# Estimates from a network trained on simulations for real and hypothetical materials (not simulated directly)

We ran ML-DFT-r2SCAN on Na18NbGaSi3Se3O26 (R3m, No. 160) (temperature: 300 K) and found that its wavenumber below which vibrational modes carry 90% of the heat current is 172 1/cm.
We ran ML-r2SCAN+U on La2MnInO5 (P21, No. 4) (temperature: 300 K) and found that its wavenumber below which vibrational modes carry 90% of the heat current is 170 1/cm.
When Li2CdGeS4 (I-42m) (at 300 K) is calculated with ML-DFT-r2SCAN, the wavenumber below which vibrational modes carry 90% of the heat current is 105 1/cm.
We ran ML-r2SCAN+U on LaMnGeO5 (Pbam, No. 55) (temperature: 300 K) and found that its wavenumber below which vibrational modes carry 90% of the heat current is 210 1/cm.
We ran ML-DFT-r2SCAN on Rb2BaTa2O7 (I4/mmm, No. 139) (temperature: 300 K) and found that its wavenumber below which vibrational modes carry 90% of the heat current is 277 1/cm.
We ran ML-r2SCAN+rVV10 on Mg3MnTe4 (P-4m2) (at 300 K) and found that its wavenumber below which vibrational modes carry 90% of the heat current is 69.4 1/cm.
We ran ML-r2SCAN+U on Co2As2O5 (P-1, No. 2) (temperature: 300 K) and found that its wavenumber below which vibrational modes carry 90% of the heat current is 137 1/cm.
When Gd7YNb8O32 (C2, No. 5) (temperature: 300 K) is calculated with ML-DFT-r2SCAN, the wavenumber below which vibrational modes carry 90% of the heat current is 218 1/cm.
When CoB2O4 (P42/m, No. 84) (temperature: 300 K) is calculated with ML-r2SCAN+U, the wavenumber below which vibrational modes carry 90% of the heat current is 372 1/cm.
When Ta4Sn3GeP12O48 (C2, No. 5) (temperature: 300 K) is calculated with ML-DFT-r2SCAN, the wavenumber below which vibrational modes carry 90% of the heat current is 239 1/cm.
When InHf3F15 (R-3c, No. 167) (temperature: 300 K) is calculated with ML-DFT-r2SCAN, the wavenumber below which vibrational modes carry 90% of the heat current is 186 1/cm.
We ran ML-DFT-r2SCAN on HgSc4O7 (Pmn21, No. 31) (temperature: 300 K) and found that its wavenumber below which vibrational modes carry 90% of the heat current is 373 1/cm.
We ran ML-r2SCAN+U on TlCrF4 (Im-3m, No. 229) (temperature: 300 K) and found that its wavenumber below which vibrational modes carry 90% of the heat current is 390 1/cm.
When KNaTmF5 (P21/c) (at 300 K) is calculated with ML-DFT-r2SCAN, the wavenumber below which vibrational modes carry 90% of the heat current is 148 1/cm.
We ran ML-r2SCAN+rVV10 on Np3Cd2Sb3I4Br9 (C2/c) (at 300 K) and found that its wavenumber below which vibrational modes carry 90% of the heat current is 70.8 1/cm.
When Na2PtH4 (I4/mmm, No. 139) (temperature: 300 K) is calculated with ML-DFT-r2SCAN, the wavenumber below which vibrational modes carry 90% of the heat current is 114 1/cm.